Estimates, from a fitted model

Columns: ML-estimated volume per atom [Å³]; ML-estimated bulk modulus B [gigapascals]; ML-estimated highest phonon frequency [meV]
zinc copper iron oxide Zn0.9Cu0.1Fe2O4: 10.64 172 81.6
Nd2Fe3Ag9As7: 18.59 86 28.3
rubidium sodium niobium oxide RbNa4NbO5 (P-1): 15.43 52 91.4
terbium gallium magnesium sulfide Tb3GaMgS7: 21.1 71 51.0
P2_1 P2Te5O19: 13.30 54 137
Na2Al4S7: 22.2 29.2 63.5
holmium copper nitride HoCuN2: 12.26 149 85.0
Eu-Co compound Eu3Co: 34.0 19.7 18.0